Surrogate-model predictions for known or invented materials (not simulated directly).

[ML-DFT-r2SCAN] YZr4InRuRh4 [P4mm]: R at the reflectance dip = 43 %
[ML-DFT-r2SCAN] Ti13Ge2O30 [Pmmm]: tensile modulus = 283 GPa
[ML-DFT-r2SCAN] orthorhombic Ca₂Co₃RuGa₃Ge [Pmm2]: net magnetization = 0.00 T
[ML-DFT-r2SCAN] trigonal barium magnesium tantalate (Ba₃MgTa₂O₉) [P3̄m1]: Froehlich coupling parameter of the electron polaron = 2.6